Estimates, from a fitted model

Columns: ML-estimated band gap energy [eV]; ML-estimated bulk modulus B [GPa]; ML-estimated melting point [kelvin]; ML-estimated ε_∞
Li0.6Na0.4AlAs2O7 5.54 93 1200 2.96
BaBiTe2.97S0.03 (#19) 0.32 30.0 1100 15.7
Zn0.98Mg0.02O (#166) 3.43 143 2000 3.74
Fe0.94Co0.06N 0.67 192 1600 14.3
FeAs1.94Sb0.06S4 1.22 30.6 820 8.7
CuCSNBr0.0008I0.0092 3.85 39.6 770 4.20
RbNi(BO2)3 3.78 55 1300 2.54
Li2SiTeO6 5.12 100 1300 3.04
CuSiAgSe4 1.10 40.5 850 8.8
Sr2Mg3SeN4 2.09 80 1600 5.2
CrS0.99Se0.01Br 1.48 17.6 1100 7.1
Tl3AgGeSe4 1.26 25.1 770 8.9
InTe0.3O0.7 0.76 62 1100 10.5
LiCrBi2O5 1.85 77 1400 5.4
LiBSe0.6S1.4 3.71 61 1100 4.97
Li0.8Na0.2NbO3 3.65 121 1400 4.88
Sc0.2Tb3.8GaSbS9 2.15 67 1500 7.0
Cd5V2O10 3.01 105 1400 4.33
Nb2Pb4O9 3.78 41.5 1300 4.89
LaCuOS0.74Se0.26 2.91 86 1700 6.5
Sr2Sm2TlSbSe7 1.63 44.1 1400 7.6
Ta0.03P0.97N2H 4.60 51 980 3.51
Cd3Se2S 1.89 56 1500 5.8
La2Cd3O6 (#2) 3.00 114 1800 4.47